At the ML-r²SCAN level, Ag₂ZnGeSe₂Te₂ in Pmn2₁, no. 31 (at 300 K) shows a κL (isotopically pure) of 0.8 W m⁻¹ K⁻¹.
According to ML-r2SCAN+rVV10, CaLaZnAg₂As₃ in P6₃mc, no. 186 (at 300 K) has a κL (isotopically pure) of 1.2 W m⁻¹ K⁻¹.
According to ML-r2SCAN+U, RbZn₂VMoO₈ in P2₁/c, no. 14 (at 300 K) has a κL (isotopically pure) of 0.7 W m⁻¹ K⁻¹.
At the ML-r²SCAN level, GaAl₂CrS₆ in C2/c, no. 15 (at 300 K) shows a κL (isotopically pure) of 3 W m⁻¹ K⁻¹.
According to ML-r²SCAN, Zn2(PO4)(OH) in P-1 (at 300 K) has a κL (isotopically pure) of 3.2 W m⁻¹ K⁻¹.
At the ML-r2SCAN+rVV10 level, CaSbTe2F in P4/nmm (at 300 K) shows a κL (isotopically pure) of 2.4 W m⁻¹ K⁻¹.
At the ML-r²SCAN level, BaMg3Zr4In8O24 in P21/m (at 300 K) shows a κL (isotopically pure) of 2.9 W m⁻¹ K⁻¹.
According to ML-r²SCAN, Mg₂RhSbO₆ in R3, no. 146 has a direction-averaged phonon thermal conductivity of the isotopically pure crystal at 300 K from the Boltzmann transport equation with r2SCAN of 18 W m⁻¹ K⁻¹.